Output of a DFT surrogate (not simulated directly)

ML-DFT (r2SCAN) run on TiV2Cu (space group #99) finished: largest spin moment within a sphere = 1.54 μB
ML-DFT (r2SCAN) run on Mn4CrGa (space group C2/m) finished: largest spin moment within a sphere = 3.66 μB
ML-r2SCAN+rVV10 run on La2AuCo (space group #160) finished: largest spin moment within a sphere = 1.32 μB
ML-DFT (r2SCAN) run on Sc2TaCo (space group #63) finished: largest spin moment within a sphere = 0.68 μB
ML-DFT (r2SCAN) run on Ce3Mn2Te4Pt6 (space group P4/nmm) finished: largest spin moment within a sphere = 4.17 μB
ML-DFT (r2SCAN) run on BaFeAl11 (space group #12) finished: largest spin moment within a sphere = 2.12 μB
ML-DFT (r2SCAN) run on NaGdW2O8 (space group #15) finished: largest spin moment within a sphere = 6.87 μB
ML-DFT (r2SCAN) run on RuHf3 (space group #44) finished: largest spin moment within a sphere = 0.20 μB
ML-DFT (r2SCAN) run on NiRu3 (space group #59) finished: largest spin moment within a sphere = 0.38 μB
ML-r2SCAN+U+rVV10 run on CsFe2I8 (space group #12) finished: largest spin moment within a sphere = 3.92 μB
ML-DFT (r2SCAN) run on Mg4Cr4Bi4S3O21 (space group #163) finished: largest spin moment within a sphere = 2.33 μB
ML-DFT (r2SCAN) run on Rh3CoTa4 (space group #139) finished: largest spin moment within a sphere = 1.56 μB
ML-DFT (r2SCAN) run on La5MnPt6 (space group #71) finished: largest spin moment within a sphere = 4.23 μB
ML-DFT (r2SCAN) run on Ta2Ni (space group #69) finished: largest spin moment within a sphere = 0.25 μB
ML-DFT (r2SCAN) run on V5Zn2 (space group #139) finished: largest spin moment within a sphere = 1.26 μB
ML-DFT (r2SCAN) run on TiZnRuRh (space group F-43m) finished: largest spin moment within a sphere = 0.31 μB
ML-DFT (r2SCAN) run on YZrMn2Si2 (space group Pmma) finished: largest spin moment within a sphere = 3.34 μB
ML-DFT (r2SCAN) run on RbMnAs3S6 (space group #71) finished: largest spin moment within a sphere = 4.30 μB
ML-DFT (r2SCAN) run on TiFe2Ga2C (space group #123) finished: largest spin moment within a sphere = 2.06 μB
ML-r2SCAN+rVV10 run on CsMnYSe3 (space group #63) finished: largest spin moment within a sphere = 4.12 μB
ML-r2SCAN+U run on MnFe4Sb7O21 (space group #1) finished: largest spin moment within a sphere = 4.06 μB
ML-DFT (r2SCAN) run on Zr3Nb9Cu2Mo4 (space group #4) finished: largest spin moment within a sphere = 0.31 μB
ML-DFT (r2SCAN) run on Sc2FeIrNb4 (space group Amm2) finished: largest spin moment within a sphere = 1.76 μB
ML-r2SCAN+U+rVV10 run on Mn2TiO6 (space group #162) finished: largest spin moment within a sphere = 2.65 μB
ML-DFT (r2SCAN) run on HfSc4MnRu2 (space group P2) finished: largest spin moment within a sphere = 3.78 μB
ML-r2SCAN+U run on Zn3Fe2O6 (space group #167) finished: largest spin moment within a sphere = 3.95 μB
ML-DFT (r2SCAN) run on Ta2FeCu3 (space group #194) finished: largest spin moment within a sphere = 2.72 μB
ML-r2SCAN+U+rVV10 run on NiMn4O8 (space group #12) finished: largest spin moment within a sphere = 3.53 μB
ML-DFT (r2SCAN) run on Al6IrPt5 (space group #71) finished: largest spin moment within a sphere = 0.36 μB
ML-DFT (r2SCAN) run on V12PoSi3 (space group #47) finished: largest spin moment within a sphere = 0.28 μB
ML-DFT (r2SCAN) run on VAl2Co5 (space group #42) finished: largest spin moment within a sphere = 1.64 μB
ML-r2SCAN+U run on Fe4(AsO4)3(OH)3 (space group #15) finished: largest spin moment within a sphere = 4.04 μB